Estimates, from a fitted model

For each compound: ML-estimated band-gap energy [electron volts]; ML-estimated Debye temperature Θ_D [K]; ML-estimated average volume per atom [Å³]; ML-estimated formation enthalpy [eV/atom]
CdS3 = 2.30 231 22.2 -0.39
Al0.2Ga0.8S2NCl4 = 3.36 153 27.0 -0.62
Ge2SbO6 = 4.15 561 10.88 -1.8
YbMn1.9Cd0.1Sb2 = 0.38 212 26.5 -0.54
KInSnSe0.32S3.68 = 2.45 184 28.5 -0.9
Sn0.08Ca0.92Se = 3.29 305 26.0 -2.1
GaYTe3 = 0.84 180 32.1 -1.0
Na2.76K0.24RhCl6 (P-31c) = 2.09 218 24.1 -1.6
F0.08I0.92 = 1.22 103 41.7 -0.14
RbAlTe2 = 2.61 144 36.0 -1.0
Na0.01Bi2Te2.8Se0.2 = 0.21 159 33.4 -0.17
In8S5.45Te9.55 (C2/c) = 1.22 176 29.6 -0.42
AsLiP6 = 1.32 350 19.84 -0.20
Ho5S2O12 = 5.77 378 12.76 -3.1
NaGeAs (P6_3mc) = 0.86 284 23.6 -0.34
Y1.67In0.33O3 = 4.93 465 14.48 -3.6
Rb2Be3(SnS4)2 = 2.95 246 24.0 -1.0
Zr(TeO4)2 = 3.45 489 12.31 -1.8
TlCuBr3 = 1.60 123 28.1 -0.69
Eu4Sb2O = 0.70 210 29.3 -1.8
Cs2NaTlF6 = 5.49 229 18.15 -2.7
Sr0.96Ba0.04Br2 = 6.28 175 33.4 -2.5
Cs10La2HgBr18 = 4.19 110 42.5 -2.0
Cs2SnGe2I4Br6 = 2.37 108 39.1 -1.0
AsS0.75Se0.25 = 2.03 169 25.3 -0.16
Pb0.81Ag0.19S = 1.01 174 25.1 -0.40
Sn0.942Cr0.0078Ga0.0312Te = 0.23 194 31.7 -0.29
Ge0.1Ti0.9O2 = 3.23 674 10.87 -3.1
Mg3LaYS6 = 3.02 346 21.5 -2.0
Re3P7 = 0.61 557 14.59 -0.47
CsSb3Se5 = 1.29 152 30.9 -0.48
RbEr1.88Ho0.12AsS7 = 2.42 231 24.6 -1.3